Machine-learning estimates, not calculations

We ran ML-HSE06 on Hf on In's site next to La on In's site in bixbyite In2O3 (Ia-3) and found that its E_bind (positive means attraction) for Hf(In)^+ + La(In)^+ ⇌ (Hf(In)–La(In))^2+ is -0.11 eV.
When Al at the Si position next to Al at the Si position in 4H-SiC (P63mc, #186) is calculated with surrogate HSE06, the E_bind (positive means attraction) for Al(Si)^- + Al(Si)^0 ⇌ (Al(Si)–Al(Si))^- is 0.15 eV.
We ran ML-predicted HSE06 on P at the O position next to interstitial Co in monoclinic Ga2O3 and found that its E_bind (positive means attraction) for P(O)^+ + Co(i)^2+ ⇌ (P(O)–Co(i))^3+ is -0.24 eV.
When As on O's site next to Hf on Y's site in cubic Y2O3 (Ia-3) is calculated with surrogate HSE06, the E_bind (positive means attraction) for As(O)^- + Hf(Y)^- ⇌ (As(O)–Hf(Y))^2- is 0.61 eV.
We ran estimated HSE06 on Sn at the In position next to Y at the In position in monoclinic InGaZnO4 (P2/m, #10) (an ordered alloy) and found that its E_bind (positive means attraction) for E_F at the VBM is 0.01 eV.
When C on O's site next to interstitial Ni in wurtzite ZnO (P63mc) is calculated with ML-predicted HSE06, the E_bind (positive means attraction) for C(O)^0 + Ni(i)^+ ⇌ (C(O)–Ni(i))^+ is 1.07 eV.
When F on As's site next to interstitial Ga in zinc-blende GaAs (F-43m) is calculated with estimated HSE06, the E_bind (positive means attraction) for neutral defects is 2.28 eV.
When Cu at the Ga position next to P at the Ga position in wurtzite GaN is calculated with surrogate HSE06, the E_bind (positive means attraction) for Cu(Ga)^- + P(Ga)^2+ ⇌ (Cu(Ga)–P(Ga))^+ is 1.23 eV.
We ran estimated HSE06 on Ga on C's site next to In on C's site in C (Fd-3m) and found that its E_bind (positive means attraction) for Ga(C)^0 + In(C)^+ ⇌ (Ga(C)–In(C))^+ is 3.95 eV.
When In at the Zr position next to Si at the Hf position in monoclinic HfZrO4 (Pc, #7) (an ordered alloy) is calculated with ML-predicted HSE06, the E_bind (positive means attraction) for In(Zr)^0 + Si(Hf)^+ ⇌ (In(Zr)–Si(Hf))^+ is 0.46 eV.
We ran estimated HSE06 on Y at the Ti position next to the O vacancy in tetragonal SrTiO3 and found that its E_bind (positive means attraction) for E_F at the CBM is -0.13 eV.
When C at the La position next to Li at the Al position in rhombohedral LaAlO3 (R-3c, #167) is calculated with ML-predicted HSE06, the E_bind (positive means attraction) for C(La)^2+ + Li(Al)^+ ⇌ (C(La)–Li(Al))^3+ is 1.22 eV.
When Ca on Mo's site next to a vacancy of S in 2H-MoS2 (P63/mmc) is calculated with ML-HSE06, the E_bind (positive means attraction) for Ca(Mo)^2- + V(S)^0 ⇌ (Ca(Mo)–V(S))^2- is 0.68 eV.
When Ta at the Si position next to Zn at the Si position in orthorhombic Si2N2O (Cmc21, #36) is calculated with ML-HSE06, the E_bind (positive means attraction) for Ta(Si)^+ + Zn(Si)^2- ⇌ (Ta(Si)–Zn(Si))^- is 1.8 eV.
When a B antisite on the N site next to Ge at the B position in h-BN is calculated with estimated HSE06, the E_bind (positive means attraction) for B(N)^2- + Ge(B)^- ⇌ (B(N)–Ge(B))^3- is 0.36 eV.
When In at the Sn position next to Ti at the Sn position in α-SnO (P4/nmm, #129) is calculated with estimated HSE06, the E_bind (positive means attraction) for neutral defects is 0.07 eV.